Surrogate-model predictions (not first-principles results):

With ML-r2SCAN on a learned potential's paths, we obtain for N vacancy diffusion in ordered Ga0.5Al0.5N (R3) (ion charge: -3, path: the easiest) a migration barrier of 2.72 eV.

With ML-r2SCAN on a learned potential's paths, we obtain for interstitial Si (Si_i) diffusion in Al1 Ba1 Cu1 S7 Si2 (P61) (ion charge: 1, path: the easiest) a migration barrier of 0.80 eV.

With ML-HSE06 on a learned potential's paths, we obtain for Si vacancy diffusion in Ga4 P10 Si9 Te3 (Pm-3) (ion charge: 2, path: the easiest) a migration barrier of 1.50 eV.

Calculations on K vacancy diffusion in Bi1 K2 Nb1 O6 (R-3) (ion charge: 2, path: the easiest) with ML-r2SCAN on a learned potential's paths yield a migration barrier of 1.34 eV.

With ML-HSE06 on a learned potential's paths, we obtain for Lu migration by the vacancy mechanism in LuNbO4 (P2/c) (charge: 3, path: the easiest) a migration barrier of 2.58 eV.

Calculations on Sc migration by the vacancy mechanism in ScGa3N4 (Cm) (charge: 3, path: the easiest) with ML-r2SCAN on a learned potential's paths yield a migration barrier of 1.20 eV.

Calculations on Fe vacancy diffusion in Fe1 O12 Pu3 Rb2 (C2/m) (ion charge: 3, path: the easiest) with ML-r2SCAN on a learned potential's paths yield a migration barrier of 1.89 eV.

With ML-r2SCAN+rVV10 on a learned potential's paths, we obtain for N migration by the interstitial mechanism in AlN (F-43m) (path: the easiest) a migration barrier of 2.03 eV.

With ML-HSE06 on a learned potential's paths, we obtain for O vacancy diffusion in O4 Sr2 Zr1 (I4/mmm) (ion charge: -2, path: the easiest) a migration barrier of 0.48 eV.

Calculations on Li migration by the vacancy mechanism in LiInS2 (I-42d) (charge: 1, path: the easiest) with ML-HSE06 on a learned potential's paths yield a migration barrier of 0.84 eV.

With ML-r2SCAN on a learned potential's paths, we obtain for O vacancy diffusion in O4 Pd1 Tl1 (P21/c) (ion charge: -2, path: the easiest) a migration barrier of 0.92 eV.

With ML-HSE06 on a learned potential's paths, we obtain for O migration by the vacancy mechanism in Ti3V4Si9O34 (Cmc21) (charge: -2, path: the easiest) a migration barrier of 1.09 eV.

With ML-r2SCAN on a learned potential's paths, we obtain for Al vacancy diffusion in ordered AlAs0.5P0.5 (Fdd2) (ion charge: 3, path: the easiest) a migration barrier of 1.55 eV.

With ML-r2SCAN on a learned potential's paths, we obtain for interstitial Ca (Ca_i) diffusion in antiperovskite Ca3SbN (ion charge: 2, path: the easiest) a migration barrier of 0.35 eV.

Calculations on P vacancy diffusion in P2 Pd1 (C2/c) (path: the easiest) with ML-r2SCAN on a learned potential's paths yield a migration barrier of 0.96 eV.

Calculations on interstitial Cu (Cu_i) diffusion in ordered CuSe0.25S0.75 (P-43m) (ion charge: 2, path: the easiest) with ML-r2SCAN on a learned potential's paths yield a migration barrier of 0.22 eV.